Recall that the ML-estimated energy of formation of Ni₁₄Si₁₉ is -0.45 eV/atom.
Recall that the ML-estimated atomic volume of Cd₃H₈WN₂S₂Cl₄ is 15.32 Å³.
Recall that the ML-estimated optical dielectric constant of AlTlS₂ is 6.0.
Recall that the ML-estimated atomic volume of Ba₂IrOF₆ is 15.90 Å³.